Formula; Theory; Mass density ρm [g/cm³]
melt-quenched amorphous SiO2–Al2O3–Ta2O5 (78 mol% SiO2, 15.9 mol% Al2O3, 6.1 mol% Ta2O5); an ML model of a learned potential; 2.81